Surrogate-model predictions

When platinum silicide (100)/Ge₂As₂Te₅(0001) is calculated with estimated r2SCAN+rVV10 (remark: this method failed a lab check: work of separation), the ideal work of separation (W_sep) is 0.8 J/m². When Pm-3m ZrRu(110) on P6322 Ni3N(0001) is calculated with estimated r2SCAN+rVV10, the ideal work of separation (W_sep) is 4.6 J/m². When niobium arsenide (001)/AuSn(101̄0) is calculated with estimated r2SCAN+rVV10, the ideal work of separation (W_sep) is 2.8 J/m². We ran estimated r2SCAN+rVV10 on HfPdSn(110)/cubic carbon(100) and found that its ideal work of separation (W_sep) is 5.1 J/m². We ran estimated r2SCAN+rVV10 on gold(100)/neodymium antimonide (100) and found that its ideal work of separation (W_sep) is 1.7 J/m². We ran estimated r2SCAN+rVV10 on P63/mmc Os(0001) on P-3m1 CaZn2P2(0001) (remark: this method failed a lab check: work of separation) and found that its ideal work of separation (W_sep) is 2.2 J/m². We ran estimated r2SCAN+rVV10 on tungsten disilicide (101)/calcium carbonate (213̄4) (remark: this method failed a lab check: work of separation) and found that its ideal work of separation (W_sep) is 0.8 J/m². We ran estimated r2SCAN+rVV10 on I4/mmm SrGa4(103) on P63/mmc SrAgP(10-10) (remark: this method failed a lab check: work of separation) and found that its ideal work of separation (W_sep) is 1.1 J/m². When YAg(111)/Cu₃Au(100) is calculated with estimated r2SCAN+rVV10, the ideal work of separation (W_sep) is 3.1 J/m². When Fd-3m PrPt2(100) on P63/mmc TaS2(0001) is calculated with estimated r2SCAN+rVV10, the ideal work of separation (W_sep) is 2 J/m². When YGa₂(0001)/copper germanium telluride (101) is calculated with estimated r2SCAN+rVV10, the ideal work of separation (W_sep) is 2.4 J/m². We ran estimated r2SCAN+rVV10 on CaGeN₂(001)/calcium tungstate (001) and found that its ideal work of separation (W_sep) is 1.9 J/m².